Surrogate-model predictions

ML-r2SCAN+rVV10 run on TaB2(0001) [P6/mmm] on Dy(10-10) [P63/mmc] finished: work of separation W_sep = 4.35 J/m2
ML-r2SCAN+rVV10 run on PtCoO2(0001) [R-3m] on K2Se(111) [Fm-3m] (remark: this method failed a lab check: work of separation) finished: work of separation W_sep = 1.23 J/m2
ML-r2SCAN+rVV10 run on C(0001) [P63/mmc] on Re(10-10) [P63/mmc] finished: work of separation W_sep = 0.79 J/m2
ML-r2SCAN+rVV10 run on Pnma Ir2Si(010) on P63/mmc AlTi4N3(0001) finished: work of separation W_sep = 5.96 J/m2
ML-r2SCAN+rVV10 run on PtSi(011) [Pnma] on Mn3Ga(001) [I4/mmm] finished: work of separation W_sep = 3.02 J/m2
ML-r2SCAN+rVV10 run on Zr3AlN(001) [Cmcm] on Na(100) [Im-3m] finished: work of separation W_sep = 1.05 J/m2
ML-r2SCAN+rVV10 run on ZnTe(110) [F-43m] on Mg2Ge(110) [Fm-3m] finished: work of separation W_sep = 1.28 J/m2
ML-r2SCAN+rVV10 run on TiW(100) [Fd-3m] [bcc (100)] on Cu(100) [Fm-3m] finished: work of separation W_sep = 3.46 J/m2
ML-r2SCAN+rVV10 run on InGaO3(10-12) [P63/mmc] on Pr2O3(0001) [P-3m1] finished: work of separation W_sep = 1.62 J/m2
ML-r2SCAN+rVV10 run on Fe3Al2Si4(010) [Cmcm] on BaAg5(11-21) [P6/mmm] finished: work of separation W_sep = 1.98 J/m2
ML-r2SCAN+rVV10 run on TiSe2(0001) [P-3m1] on ZrO2(101) [P42/nmc] (remark: this method failed a lab check: work of separation) finished: work of separation W_sep = 0.49 J/m2
ML-r2SCAN+rVV10 run on Fe(110) on S-terminated Ti2SC(0001) (remark: this method has passed no lab check, and failed one on pairs that react) finished: work of separation W_sep = 2.55 J/m2
ML-r2SCAN+rVV10 run on TiO2(101) [I41/amd] on Sr3BiN(110) [Pm-3m] finished: work of separation W_sep = 1.09 J/m2
ML-r2SCAN+rVV10 run on CuZn(110) on Ta-terminated TaB2(0001) (remark: this method has passed no lab check, and failed one on pairs that react) finished: work of separation W_sep = 3.99 J/m2
ML-r2SCAN+rVV10 run on Sr2Sn(001) [Pnma] on Bi2SiO5(110) [Cmc21] finished: work of separation W_sep = 1.92 J/m2
ML-r2SCAN+rVV10 run on Fm-3m Pt(100) on Fm-3m Pb(111) finished: work of separation W_sep = 3.35 J/m2
ML-r2SCAN+rVV10 run on GaBO3(10-14) [R-3c] on Si2N2O(010) [Cmc21] finished: work of separation W_sep = 1.2 J/m2
ML-r2SCAN+rVV10 run on I4/mmm NbPd3(101) on Ibam Ba2ZnSb2(011) (remark: this method failed a lab check: work of separation) finished: work of separation W_sep = 2.12 J/m2
ML-r2SCAN+rVV10 run on Mg(0001) [P63/mmc] on LaSb(100) [Fm-3m] finished: work of separation W_sep = 0.9 J/m2
ML-r2SCAN+rVV10 run on PtSb(10-11) [P63/mmc] on NiAs(10-10) [P63/mmc] finished: work of separation W_sep = 1.46 J/m2
ML-r2SCAN+rVV10 run on Cu3Au(111) on Si-terminated CoSi(111) (remark: this method has passed no lab check, and failed one on pairs that react) finished: work of separation W_sep = 3.02 J/m2
ML-r2SCAN+rVV10 run on Y4C5(100) [Pbam] on CsBr(110) [Pm-3m] (remark: this method failed a lab check: work of separation) finished: work of separation W_sep = 0.57 J/m2
ML-r2SCAN+rVV10 run on WC(10-10) [P-6m2] on CaCl2(110) [Pnnm] (remark: this method failed a lab check: work of separation) finished: work of separation W_sep = 0.28 J/m2
ML-r2SCAN+rVV10 run on V(110) [Im-3m] on Cr5B3(112) [I4/mcm] finished: work of separation W_sep = 5.69 J/m2